Estimated by a model fitted to DFT

When the Mn interstitial paired with an interstitial Cu atom at nearest-neighbour distance in diamond cubic Si (Fd-3m) is calculated with estimated HSE06, the binding energy at E_F = the conduction band's bottom is 0.87 eV.